Surrogate-model predictions

ML-HSE06 predicts that the Li-Nb pair (LiGe–NbGe) in α-quartz GeO2 (space group P3121) (remark: shallow levels aren't counted) has a transition level above valence band (+2/+1) of 0.64 eV. surrogate HSE06 predicts that the Ba-O pair (Ba_{Al}–O_{i}) in α-Al2O3 (remark: shallow levels aren't counted) has a transition level above valence band (+3/+2) of 0.02 eV. ML-predicted HSE06 gives B on Si's site next to Sc on C's site in 4H-SiC (space group P63mc) (remark: shallow levels aren't counted) a transition level above valence band (-1/-2) of 2.73 eV. estimated HSE06 predicts that the Lu-Mg pair (LuHf–MgHf) in m-HfO2 (remark: shallow levels aren't counted) has a transition level above valence band (0/-1) of 0.94 eV. ML-HSE06 gives the Ga-Sc pair (GaLa–ScLa) in hexagonal La2O3 (space group P-3m1) (remark: shallow levels aren't counted) a transition level above valence band (0/-2) of 4.38 eV. surrogate HSE06 predicts that the Hf-In pair (HfAl–InAl) in rhombohedral AlLaO3 (remark: shallow levels aren't counted) has a transition level above valence band (+2/+1) of 0.07 eV. ML-estimated HSE06 gives La on In's site next to S on O's site in bixbyite In2O3 (space group Ia-3) (remark: shallow levels aren't counted) a transition level above valence band (+4/+2) of 0.9 eV. estimated HSE06 gives Cl on As's site next to Sn on Ga's site in zinc-blende GaAs (space group F-43m) (remark: shallow levels aren't counted) a transition level above valence band (+1/-1) of 1.3 eV. surrogate HSE06 gives the vacancy-Ni pair (V_{N}–Ni_{i}) in GaN (remark: shallow levels aren't counted) a transition level above valence band (+1/0) of 2.52 eV. surrogate HSE06 gives the Si-Cl pair (Si_{O}–Cl_{i}) in rutile TiO2 (remark: shallow levels aren't counted) a transition level above valence band (+2/+1) of 2.49 eV. ML-estimated HSE06 predicts that Al on Zr's site next to interstitial Cr in HfZrO4 (space group Pc) (an ordered alloy) (remark: shallow levels aren't counted) has a transition level above valence band (+1/0) of 3.22 eV. ML-predicted HSE06 predicts that the Mo-S pair (MoGa–SO) in beta-Ga2O3 (space group C2/m) (remark: shallow levels aren't counted) has a transition level above valence band (+5/+3) of 0.88 eV.